Learned estimates of DFT results for real and hypothetical materials (not first-principles results).

We ran ML-hybrid DFT (HSE06) on triclinic Ba6Sr3Sn3O2 (P-1) and found that its predicted band gap is 0.22 eV.